About these data: all values are estimated by a machine-learned model of the named method and are neither calculated nor measured. Some random noise has been added.

For a system consisting of substitutional vanadium on the Si site and Au at an interstitial site side by side in SiGe, ordered as zinc blende (the real alloy is random) (remark: all defects neutral), the estimated HSE06 defect-pair binding energy is 1.5 eV.
The interstitial binding energy (relative to the existing neutral cluster and a distant neutral interstitial, positive if bound) obtained with estimated HSE06 for the defect in Si (Fd-3m) made by adding an interstitial Mn atom to the dopant-decorated vacancy Ge2V is 3.51 eV.
Within estimated HSE06, the defect-defect binding energy for the nearest-neighbour pair of a single Cd atom replacing Si and Au occupying one Si site in SiGe, ordered as zinc blende (the real alloy is random) (remark: all defects neutral) comes to about 0.3 eV.
Result for a vacancy with two C and one Sn on neighbouring lattice sites in Ge (remark: all defects neutral), estimated HSE06 level, cumulative binding energy: 1.1 eV.
We report the estimated HSE06 binding energy (drop in energy from two distant neutral defects to one neutral pair) for the 1NN complex of H substituting for Si with N substituting for Ge in SiGe as 2.9 eV.
